ML estimates for real and hypothetical materials (not calculations):

compound & symmetry & theory & remark & estimated band gap [eV] \\
\hline
CaHg2SnO4 & C2/m & ML-hybrid DFT (HSE06) & - & 2.2 \\
Li$_{4}$Pu$_{3}$VS$_{8}$ & R$\bar{3}$m & ML-hybrid DFT (HSE06) & - & 0.8 \\
Ba2(BO3)Cl & P21/c & ML-hybrid DFT (HSE06) & - & 5.6 \\
Cu$_{2}$SnO$_{3}$ & Imm2 & ML-hybrid DFT (HSE06) & - & 0.0 \\
K$_{3}$ErZr$_{3}$Cl$_{6}$F$_{12}$ & P2$_{1}$/c & ML-DD-r2SCANH & 4f levels left out & 8.3 \\
K$_{2}$Au$_{2}$TiTe$_{4}$ & C222 & ML-hybrid DFT (HSE06) & - & 1.3 \\
CaLa$_{3}$N$_{4}$ & Pm$\bar{3}$m & ML-hybrid DFT (HSE06) & - & 0.0 \\
Sr$_{2}$MgNpO$_{6}$ & P2$_{1}$/c & ML-hybrid DFT (HSE06) & - & 4.1 \\
SnVO2 & P-3 & ML-hybrid DFT (HSE06) & - & 0.0 \\
BaCa$_{2}$Y$_{6}$O$_{12}$ & P$\bar{6}$ & ML-hybrid DFT (HSE06) & - & 4.6 \\
KH & Fm-3m & ML-hybrid DFT (HSE06) & - & 4.5 \\
Cs$_{3}$CeY$_{3}$Se$_{8}$ & R$\bar{3}$m & ML-hybrid DFT (HSE06) & - & 2.0 \\
HfB$_{2}$O$_{5}$ & C2/c & ML-hybrid DFT (HSE06) & - & 6.6 \\
ScIn$_{3}$Se$_{6}$S & C2 & ML-hybrid DFT (HSE06) & - & 1.7 \\
TaCu$_{3}$H$_{2}$S$_{5}$ & P$\bar{1}$ & ML-hybrid DFT (HSE06) & - & 1.5 \\
Fe$_{2}$ScO$_{6}$ & P4$_{2}$/mnm & ML-hybrid DFT (HSE06) & - & 0.0 \\
UNb$_{2}$Se$_{3}$Br$_{4}$ & Pm & ML-hybrid DFT (HSE06) & - & 1.0 \\
ordered HgTe$_{0.8}$Se$_{0.2}$ & R3m & ML-HSE06+D3 & - & 0.0 \\
Gd$_{2}$TiMo$_{3}$O$_{14}$ & P2$_{1}$2$_{1}$2 & ML-G0W0 with spin-orbit coupling & - & 5.4 \\
CaMgRh$_{2}$O$_{5}$ & Cmcm & ML-DD-RSH-CAM & - & 3.7 \\
K$_{2}$Cu$_{2}$O$_{3}$ & R$\bar{3}$m & ML-G0W0 with spin-orbit coupling & - & 2.6 \\
SbSi$_{29}$N$_{40}$ & P1 & ML-HSEsol & - & 1.4 \\
K2V2NiTe8 & P1 & ML-hybrid DFT (HSE06) & - & 0.6 \\
Cs$_{2}$Sr$_{8}$Te$_{9}$ & I$\bar{4}$ & ML-G0W0 with spin-orbit coupling & - & 3.4 \\
La$_{3}$BiO$_{6}$ & P2$_{1}$/m & ML-hybrid DFT (HSE06) & - & 3.9 \\
Ta$_{2}$Si$_{10}$Sn$_{3}$Bi$_{8}$O$_{42}$ & P$\bar{6}$ & ML-evGW0 & - & 4.6 \\
Na$_{11}$Zn$_{2}$O$_{8}$ & Pmm2 & ML-hybrid DFT (HSE06) & - & 0.8 \\
Mg$_{7}$Ga$_{8}$GeTe$_{12}$S$_{8}$ & P3m1 & ML-HSE06+D3 & - & 0.8 \\
Ac$_{2}$CdO$_{4}$ & C2/m & ML-hybrid DFT (HSE06) & - & 3.3 \\
Ca$_{4}$B$_{4}$S$_{5}$O$_{5}$ & P$\bar{1}$ & ML-hybrid DFT (HSE06) & - & 4.2 \\
Ba$_{2}$BiInTe$_{5}$ & Cmc2$_{1}$ & ML-GW (G0W0 from r2SCAN) & - & 1.6 \\
K9In6VS16 & P2 & ML-hybrid DFT (HSE06) & - & 2.0 \\